Neural-network predictions for known or invented materials (not simulated directly).

ML-r²SCAN+rVV10 run on monoclinic Sn₃Na₂ON₂ [Cm] finished: hole effective mass m_p* = 0.9 m0
ML-r²SCAN+U run on Ca2AlVO5 [Cm] finished: hole effective mass m_p* = 5 m0
ML-r²SCAN run on NaInMo2O8 [P-3m1] finished: hole effective mass m_p* = 4 m0
ML-r²SCAN+rVV10, without spin-orbit coupling, averaged at 300 K, over all directions run on monoclinic Bi₂Sr₂O₅ [P2₁/c] finished: avg. m_h* = 1.5 m0
ML-r²SCAN run on GaKSi₃O₈ feldspar [P1̄] finished: hole effective mass m_p* = 10 m0
ML-r²SCAN+rVV10 run on Ge16H16Cl2O2Si [Cc] finished: hole effective mass m_p* = 3.0 m0
ML-r²SCAN+U run on rhombohedral Ba₂PdP₃O₁₂ [R3m] finished: hole effective mass m_p* = 6 m0
ML-r²SCAN+U run on NaCo3(HVO4)2(VO4) [Pmm2] finished: hole effective mass m_p* = 10 m0
ML-r²SCAN+rVV10 run on Bi2Te3Se6 [R-3m] finished: hole effective mass m_p* = 0.4 m0
ML-r²SCAN+rVV10 run on P(SH)S [Pnma] finished: hole effective mass m_p* = 1.6 m0
ML-r²SCAN+U run on monoclinic Ba₃B₂Lu₂Al₂O₁₂ [P2₁] finished: hole effective mass m_p* = 11 m0
ML-r²SCAN run on triclinic WTbO₄Br [P1̄] finished: hole effective mass m_p* = 1.1 m0
ML-r²SCAN run on cubic OsTaLiSi [F4̄3m] finished: hole effective mass m_p* = 0.6 m0
ML-r²SCAN run on monoclinic Sn₇Hf₅O₂₄ [P2₁/c] finished: hole effective mass m_p* = 3.1 m0
ML-r²SCAN+rVV10 run on Zr6CI12 [R-3] finished: hole effective mass m_p* = 2.5 m0
ML-r²SCAN+rVV10 run on monoclinic C₁₄H₁₂TiGd₂O₈S₂ [C2/c] finished: hole effective mass m_p* = 5 m0